Machine-learning estimates, not calculations

Calculations on Ir₃Ge₇ (110) (Im-3m) deposited on ZrGe₂ (010) (Cmcm) with ML-r2SCAN+rVV10 yield a separation work of 2.41 J/m².